Machine-learning estimates, not calculations

polar orthorhombic HfO2, interstitial Pd diffusion, q=0 by ML-hybrid DFT (HSE06) → migration barrier 1.21 eV
SiC (space group P63mc), Y migration by the vacancy mechanism, 4H, on Si's site, paired with a vacancy of Si, charge +1 by estimated hybrid DFT (HSE06) → migration barrier 6.14 eV